Estimates for ideal, clean interfaces

{"compound": "cubic SrTe(100) on top of orthorhombic Ag₂SiO₃(001)", "method": "ML-r²SCAN+rVV10", "W_sep [J/m2]": 1.1}
{"compound": "trigonal HfSe₂(0001) on top of rhombohedral Bi₂Te₂Se(0001)", "method": "ML-r²SCAN+rVV10", "W_sep [J/m2]": 0.2}
{"compound": "cubic Ag₂O(100) on top of tetragonal Ba₂ZrO₄(001)", "method": "ML-r²SCAN+rVV10", "W_sep [J/m2]": 1.3}
{"compound": "P213 PdGa(100) on P21/m Zn3Mo2O9(101)", "method": "ML-r²SCAN+rVV10", "remark": "this method failed a lab check: work of separation", "W_sep [J/m2]": 0.6}
{"compound": "rhombohedral RhF₃(011̄2) on top of orthorhombic Sr₂Si(100)", "method": "ML-r²SCAN+rVV10", "W_sep [J/m2]": 4}
{"compound": "Sb(0001)/matlockite-type BiOCl(001) stack", "method": "ML-r²SCAN+rVV10", "remark": "this method failed a lab check: a work of adhesion's change between two substrates", "W_sep [J/m2]": 0.3}
{"compound": "Pnma Ni3B(011) on Pbca HfO2(010)", "method": "ML-r²SCAN+rVV10", "remark": "this method failed a lab check: work of separation", "W_sep [J/m2]": 2}
{"compound": "hexagonal Be(101̄0) on top of hexagonal TaS₂(0001)", "method": "ML-r²SCAN+rVV10", "W_sep [J/m2]": 1.3}
{"compound": "P63/mmc TiSe(10-10) on P63/mmc TaS2(0001)", "method": "ML-r²SCAN+rVV10", "W_sep [J/m2]": 0.4}
{"compound": "cubic Pd₃Sn(100) on top of tetragonal LaCuOS(001)", "method": "ML-r²SCAN+rVV10", "remark": "this method failed a lab check: work of separation", "W_sep [J/m2]": 2.5}
{"compound": "Fm-3m ZrB12(111) on P63/mmc AuSn(0001)", "method": "ML-r²SCAN+rVV10", "W_sep [J/m2]": 2.4}
{"compound": "Pb(111) on YTaO4(010) (M′-fergusonite structure)", "method": "ML-r²SCAN+rVV10", "remark": "this method failed a lab check: a work of adhesion's change between two substrates", "W_sep [J/m2]": 0.4}
{"compound": "orthorhombic BaB₂Se₆(001) on top of rhombohedral BaTiO₃(112̄0)", "method": "ML-r²SCAN+rVV10", "W_sep [J/m2]": 0.5}
{"compound": "L12 CuAu₃(110) on top of hexagonal Nb₂GaC(0001)", "method": "ML-r²SCAN+rVV10", "W_sep [J/m2]": 3.9}
{"compound": "Pm-3m MgPd(111) on Pnma CaTiO3(010)", "method": "ML-r²SCAN+rVV10", "remark": "this method failed a lab check: work of separation", "W_sep [J/m2]": 1.7}
{"compound": "hexagonal PdTe(101̄0) on top of WC-type MoP(101̄1)", "method": "ML-r²SCAN+rVV10", "W_sep [J/m2]": 2}
{"compound": "cubic CoGa(110) on top of fcc Pt(111)", "method": "ML-r²SCAN+rVV10", "W_sep [J/m2]": 3.9}
{"compound": "tetragonal Nb₃Si₂(100) on top of D03 LaMg₃(110)", "method": "ML-r²SCAN+rVV10", "W_sep [J/m2]": 2.6}
{"compound": "orthorhombic Nb₂C(100) on top of tetragonal CuAu(110)", "method": "ML-r²SCAN+rVV10", "W_sep [J/m2]": 3.1}
{"compound": "hexagonal Ru(101̄0) on top of tetragonal ZrO₂(100)", "method": "ML-r²SCAN+rVV10", "remark": "this method failed a lab check: work of separation", "W_sep [J/m2]": 1.8}
{"compound": "CsCl-type PrHg(111) on top of fcc Al(110)", "method": "ML-r²SCAN+rVV10", "W_sep [J/m2]": 2.1}
{"compound": "fcc Cu(111) on top of InSe(0001) [P6₃/mmc]", "method": "ML-r²SCAN+rVV10", "remark": "this method failed a lab check: work of separation", "W_sep [J/m2]": 0.8}
{"compound": "P42/mnm MoO2(100) on I4/mcm V5Si3(101)", "method": "ML-r²SCAN+rVV10", "W_sep [J/m2]": 3.4}
{"compound": "δ-Ni₂Si(101) on top of rhombohedral Sb₂TeSe₂(0001)", "method": "ML-r²SCAN+rVV10", "remark": "this method failed a lab check: work of separation", "W_sep [J/m2]": 1.1}
{"compound": "Al(001) on PtCoO2(01−12) (delafossite structure)", "method": "ML-r²SCAN+rVV10", "remark": "this method has passed no lab check, and failed one on pairs that react", "W_sep [J/m2]": 3}
{"compound": "tetragonal Nb₅Te₄(100) on top of orthorhombic GeSe(001)", "method": "ML-r²SCAN+rVV10", "remark": "this method failed a lab check: work of separation", "W_sep [J/m2]": 0.3}
{"compound": "orthorhombic Ta₅B₆(010) on top of bcc Ta(100)", "method": "ML-r²SCAN+rVV10", "W_sep [J/m2]": 5.9}
{"compound": "fcc Al(100) on top of cubic Nb₃Sn(100)", "method": "ML-r²SCAN+rVV10", "W_sep [J/m2]": 3.4}
{"compound": "hexagonal LiPd(101̄0) on top of rhombohedral Ba₃Nb₂O₈(011̄2)", "method": "ML-r²SCAN+rVV10", "remark": "this method failed a lab check: work of separation", "W_sep [J/m2]": 0.9}
{"compound": "trigonal SiTe₂(101̄0) on top of tetragonal NbP(103)", "method": "ML-r²SCAN+rVV10", "W_sep [J/m2]": 1.1}
{"compound": "bcc Mo(110) on top of orthorhombic Mo₂C(010)", "method": "ML-r²SCAN+rVV10", "W_sep [J/m2]": 5}
{"compound": "Fm-3m TbAs(100) on P213 RuSi(100)", "method": "ML-r²SCAN+rVV10", "remark": "this method failed a lab check: work of separation", "W_sep [J/m2]": 2.1}